Estimated by a model fitted to DFT

Crystal	System	Theory	Binding energy for all-neutral constituents [eV]
polar orthorhombic HfO2	1NN complex of the P_Hf substitutional defect with Sc at a site normally held by Hf	surrogate HSE06	4.12